Predictions of a model fitted to DFT for real and hypothetical materials (not simulated directly)

Crystal; Space group; Case; Functional; Ionization energy [eV]
triclinic Sr₈CoIr₃S₄O₂₄; P1̄, No. 2; (101̄) slab, from the bulk band edges; ML-r²SCAN+U; 4.0
monoclinic Be₂Sn₂Sb₃P; C2, No. 5; (001) slab, from the bulk band edges; ML-HSE06; 4.6
tetragonal Ra₂ZnN₂; I4/mmm, No. 139; (110) slab, from the bulk band edges; ML-HSE06; 3.0
monoclinic ZnTaMo₃O₈; P2₁, No. 4; (101̄) slab, from the bulk band edges; ML-r²SCAN+U; 5.5
hexagonal YO₃; P6₃cm, No. 185; (112̄0) slab, from the bulk band edges; ML-HSE06; 6.1
monoclinic CuPSe₂; C2/c, No. 15; (010) slab, from the bulk band edges; ML-HSE06; 5.6
Ra3NiNb2O9; P1; (001) surface, from the bulk band edges; ML-r2SCAN; 4.2
orthorhombic InAuO₃; Pnma, No. 62; (100) slab, from the bulk band edges; ML-r2SCAN; 6.9
rhombohedral BaGeF₆ (barium hexafluorogermanate); R3̄m, No. 166; (112̄0) slab, from the bulk band edges; ML-HSE06; 10.6
rhombohedral Ba₂La₂ZnW₂O₁₂; R3̄, No. 148; (011̄2) slab, from the bulk band edges; ML-HSE06; 6.1
BaWO4; C2/c; (100) surface, from the bulk band edges; ML-r2SCAN; 6.9
monoclinic CaSeO₃ (calcium selenite); P2₁/m, No. 11; (101̄) slab, from the bulk band edges; ML-r2SCAN; 6.3
monoclinic YSiNiO₄; P2₁/c, No. 14; (102̄) slab, from the bulk band edges; ML-r2SCAN; 4.3
orthorhombic SrZr₂O₅; Pna2₁, No. 33; (110) slab, from the bulk band edges; ML-HSE06; 6.6
hexagonal B₂O₃ (boron oxide); P6̄2c, No. 190; (112̄2) slab, from the bulk band edges; ML-r²SCAN+U; 8.8
orthorhombic MgTe (magnesium telluride); Pbcm, No. 57; (201) slab, from the bulk band edges; ML-r²SCAN+rVV10; 5.7